Machine-learning estimates, not calculations

We ran ML-estimated DFT-HSE06 on the copper-tin pair (Cu_i–Sn_Al) in α-aluminum oxide and found that its binding energy (positive if they attract) (between neutral defects) is 3.14 eV. We ran ML-estimated DFT-HSE06 on the copper-gallium pair (Cu_i–Ga_Si) in 4H-silicon carbide and found that its binding energy (positive if they attract) (between neutral defects) is 3.3 eV. We ran ML-estimated DFT-HSE06 on the gallium-calcium pair (Ga_P–Ca_In) in ZB indium phosphide and found that its binding energy (positive if they attract) (between neutral defects) is 1.18 eV. When the potassium-gallium pair (K_Hf–Ga_Si) in zircon-type hafnium silicate is calculated with surrogate DFT-HSE06, the binding energy (positive if they attract) (Fermi level at the conduction band's bottom) is -1.14 eV. We ran estimated DFT-HSE06 on the vacancy-hafnium pair (Va_In–Hf_In) in cubic indium(III) oxide and found that its binding energy (positive if they attract) (Hf_In(+1) + v_In(-3) → Hf_In–v_In(-2)) is 1.51 eV. We ran estimated DFT-HSE06 on the cobalt-calcium pair (Co_i–Ca_Zr) in HZO (HfZrO4) in Pc (ordered alloy) and found that its binding energy (positive if they attract) (Ca_Zr(0) + Co_i(+3) → Ca_Zr–Co_i(+3)) is 0.97 eV. When the chlorine-sodium pair (Cl_i–Na_Ga) in wurtzite gallium nitride is calculated with surrogate DFT-HSE06, the binding energy (positive if they attract) (Na_Ga(-2) + Cl_i(+1) → Na_Ga–Cl_i(-1)) is 1.85 eV. When Ni_i migration in molybdenum disulphide (MoS2) in P63/mmc (bulk 2H, 2+ charge state) is calculated with surrogate DFT-r2SCAN, the migration barrier is 1.02 eV. We ran surrogate DFT-HSE06 on the vacancy-beryllium pair (Va_O–Be_Zr) in monoclinic zirconium dioxide and found that its binding energy (positive if they attract) (Be_Zr(-2) + v_O(+2) → Be_Zr–v_O(0)) is 2.02 eV. When Fe_i migration in zinc telluride (ZnTe) in F-43m (zinc-blende, 1+ charge state) is calculated with estimated DFT-r2SCAN, the migration barrier is 0.4 eV. When the chromium-nitrogen pair (Cr_i–N_C) in cubic diamond (carbon) is calculated with ML-estimated DFT-HSE06 (remark: shallow levels aren't counted), the transition level above valence band (+2/+1) is 0.72 eV. We ran ML-DFT-HSE06 on Br on As's site next to interstitial K in cubic BAs and found that its binding energy (positive if they attract) (Br_As(+1) + K_i(+1) → Br_As–K_i(+2)) is -0.32 eV. We ran ML-estimated DFT-HSE06 on oxygen-vacancy-assisted migration of oxygen-site tellurium in germania (GeO2) in P3121 (α-quartz, neutral charge state) and found that its migration barrier is 3.98 eV. When Sc_i migration in yttria (Y2O3) in Ia-3 (bixbyite, 3+ charge state) is calculated with ML-estimated DFT-r2SCAN, the migration barrier is 1.75 eV. When aluminum-vacancy-assisted migration of aluminum-site gallium in aluminum (Al) in Fm-3m (fcc) is calculated with surrogate DFT-r2SCAN, the migration barrier is 0.85 eV. When Sn_i migration in aluminum arsenide (AlAs) in F-43m (zinc-blende, 1+ charge state) is calculated with surrogate DFT-r2SCAN, the migration barrier is 1.29 eV. We ran ML-DFT-HSE06 on the titanium-aluminum pair (Ti_Ga–Al_Ga) in zinc-blende gallium arsenide in F-43m and found that its binding energy (positive if they attract) (Fermi level at mid-gap) is -0.01 eV. We ran surrogate DFT-HSE06 on In on Sr's site next to Nb on Sr's site in tetragonal SrTiO3 in I4/mcm (remark: shallow levels aren't counted) and found that its transition level above valence band (+4/+3) is 2.32 eV. When Be on Mg's site next to N on O's site in MgO in Fm-3m is calculated with ML-estimated DFT-HSE06, the binding energy (positive if they attract) (Be_Mg(0) + N_O(-1) → Be_Mg–N_O(-1)) is 0.62 eV. We ran estimated DFT-HSE06 on a vanadium interstitial defect paired with sulfur at a substitutional site in c-silicon and found that its binding energy (positive if they attract) (between neutral defects) is 1.65 eV. When Re on Hf's site next to Sr on Hf's site in HfO2 in Pca21 is calculated with ML-DFT-HSE06 (remark: shallow levels aren't counted), the transition level below conduction band (+2/+1) is 5.53 eV. When the sodium-sodium pair (Na_Zn–Na_Zn) in zinc-blende ZnS in F-43m is calculated with ML-estimated DFT-HSE06, the binding energy (positive if they attract) (Fermi level at the valence band's top) is -0.03 eV. When the hydrogen-niobium pair (H_i–Nb_Zn) in zincite (zinc oxide) is calculated with surrogate DFT-HSE06, the binding energy (positive if they attract) (Nb_Zn(+1) + H_i(+1) + 2 e⁻ → Nb_Zn–H_i(0)) is -0.33 eV. When the chlorine-zinc pair (Cl_i–Zn_Ge) in alpha-germanium is calculated with ML-predicted DFT-HSE06, the binding energy (positive if they attract) (Fermi level at mid-gap) is 1.03 eV. When P_i migration in zinc selenide (ZnSe) in F-43m (zinc-blende, 1- charge state) is calculated with estimated DFT-r2SCAN, the migration barrier is 0.83 eV. We ran ML-estimated DFT-HSE06 on Hf on La's site next to interstitial Mn in hexagonal La2O3 in P-3m1 (remark: shallow levels aren't counted) and found that its transition level below conduction band (0/-2) is 0.36 eV. When nitrogen-vacancy-assisted migration of nitrogen-site tungsten in titanium nitride (TiN) in Fm-3m (rock-salt) is calculated with ML-DFT-r2SCAN, the migration barrier is 3.74 eV. When Ru_i migration in gallium antimonide (GaSb) in F-43m (zinc-blende, 2+ charge state) is calculated with surrogate DFT-HSE06, the migration barrier is 1.03 eV. When the fluorine-vacancy pair (F_i–Va_Ga) in zinc-blende gallium phosphide in F-43m is calculated with estimated DFT-HSE06 (remark: shallow levels aren't counted), the transition level above valence band (-3/-4) is 2.08 eV. We ran ML-estimated DFT-HSE06 on the copper-carbon pair (Cu_i–C_i) in alpha-quartz silica and found that its binding energy (positive if they attract) (Fermi level at mid-gap) is 1.31 eV. We ran ML-estimated DFT-HSE06 on the lithium-lithium pair (Li_i–Li_i) in beta-silicon nitride (remark: shallow levels aren't counted) and found that its transition level below conduction band (+2/0) is 2.22 eV. When the iron-zirconium pair (Fe_i–Zr_Si) in sinoite (disilicon dinitride oxide) is calculated with ML-estimated DFT-HSE06, the binding energy (positive if they attract) (Zr_Si(0) + Fe_i(+1) → Zr_Si–Fe_i(+1)) is 0.43 eV.